Estimated by a model fitted to DFT

crystal & functional & remark & work of separation W_sep [J/m^2] \\
\hline
V-terminated VB2(0001) (aluminium diboride type)–Ag(111) interface & ML-predicted r2SCAN+rVV10 & this method has passed no lab check, and failed one on pairs that react & 3.26 \\
P42/mnm IrO2(110) on Fm-3m DyH2(111) & ML-predicted r2SCAN+rVV10 & - & 4.08 \\
Mo3Te4(01-12) on top of Hf3Ge2(110) & ML-predicted r2SCAN+rVV10 & - & 1.88 \\
Ta2B(101) on top of RuP2(010) & ML-predicted r2SCAN+rVV10 & this method failed a lab check: work of separation & 3.62 \\
TaIr3(100) on top of CdCN2(01-12) & ML-predicted r2SCAN+rVV10 & this method failed a lab check: work of separation & 1.82 \\
InSe(0001) (P-6m2) on top of TlBr(110) & ML-predicted r2SCAN+rVV10 & - & 0.26 \\
Cr5B3(001) on top of InPO4(011) & ML-predicted r2SCAN+rVV10 & this method failed a lab check: work of separation & 2.72 \\
PbWO4(001) (scheelite type)–Cu3Au(111) interface & ML-predicted r2SCAN+rVV10 & this method failed a lab check: a work of adhesion's change between two substrates & 0.74 \\
TaMoN(001) on top of Cu3Au(100) & ML-predicted r2SCAN+rVV10 & - & 2.04 \\
NdCd(100) on top of Cu3Au(100) & ML-predicted r2SCAN+rVV10 & - & 3.19 \\
TaO2(110) on top of ZrPtGe(001) & ML-predicted r2SCAN+rVV10 & - & 2.03 \\
ZnTiO3(0001) (ilmenite type)–Tl(0001) interface & ML-predicted r2SCAN+rVV10 & this method failed a lab check: a work of adhesion's change between two substrates & 0.69 \\
GdSb(100) on top of Ag2BaSnS4(001) & ML-predicted r2SCAN+rVV10 & this method failed a lab check: work of separation & 0.77 \\
SiO2(100) (P43212) on top of Ag2BaS2(0001) & ML-predicted r2SCAN+rVV10 & - & 1.24 \\
V2C(111) on top of Th(111) & ML-predicted r2SCAN+rVV10 & - & 3.19 \\
CrB4(001) on top of Ta2C(0001) & ML-predicted r2SCAN+rVV10 & - & 5.44 \\
AlPO4(10-10) on top of CsS(101) & ML-predicted r2SCAN+rVV10 & - & 0.46 \\
Fd-3m LaPt2(110) on Pnma Ni2Si(100) & ML-predicted r2SCAN+rVV10 & - & 3.05 \\
CoSn(0001) on top of BaAgP(11-20) & ML-predicted r2SCAN+rVV10 & this method failed a lab check: work of separation & 2.22 \\
V2C(110) (ζ-Fe2N type)–Hf(0001) interface & ML-predicted r2SCAN+rVV10 & this method has passed no lab check, and failed one on pairs that react & 4.24 \\
Ir(110) on top of CuAlS2(101) & ML-predicted r2SCAN+rVV10 & this method failed a lab check: work of separation & 2.12 \\
Cu2HgGeS4(110) on top of KBrO3(11-20) & ML-predicted r2SCAN+rVV10 & - & 0.48 \\
Ni3Ge(111) on top of Mo5Ge3(101) & ML-predicted r2SCAN+rVV10 & - & 3.38 \\
PtGe2(010) on top of Al(100) & ML-predicted r2SCAN+rVV10 & - & 2.04 \\